These calculated values have been blurred a little, so none is exact

Compound & System & Functional & Transition level above valence band (+2/-1) [eV] \\
\hline
wurtzite gallium nitride & Cd$_{Ga}$-C$_{N}$ & approximate HSE06 & 0.71 \\